Learned estimates of DFT results for real and hypothetical materials (not simulated directly).

ML-r2SCAN meta-GGA run on largely disordered Al3Be/a-HfO2 stack (remark: a learned potential made the glass; this method failed a lab check) finished: metal gate effective work function = 3.54 eV
ML-r2SCAN meta-GGA run on BiNi/a-HfO2 stack, with 2 interfacial O atoms per nm² (remark: a learned potential made the glass; this method failed a lab check) finished: metal gate effective work function = 4.78 eV
ML-r2SCAN meta-GGA run on Pd3Ta on amorphous HfO2 (remark: a learned potential made the glass; this method failed a lab check) finished: metal gate effective work function = 4.31 eV
ML-r2SCAN meta-GGA run on Cu3Be/a-ZrO2 stack, with 4.5 interfacial O atoms per nm² (remark: a learned potential made the glass; this method failed a lab check) finished: metal gate effective work function = 4.40 eV
ML-r2SCAN meta-GGA run on crystalline VTa/a-ZrO2 stack (remark: a learned potential made the glass; this method failed a lab check) finished: metal gate effective work function = 3.66 eV
ML-r2SCAN meta-GGA run on Ni3Ti/a-ZrO2 stack, with 4.5 interfacial O atoms per nm² (remark: a learned potential made the glass; this method failed a lab check) finished: metal gate effective work function = 4.22 eV
ML-r2SCAN meta-GGA run on Mn3Pd/a-ZrO2 stack, with 7 interfacial O atoms per nm² (remark: a learned potential made the glass; this method failed a lab check) finished: metal gate effective work function = 4.91 eV
ML-r2SCAN meta-GGA run on La3Ir/a-HfO2 stack (remark: a learned potential made the glass; this method failed a lab check) finished: metal gate effective work function = 3.28 eV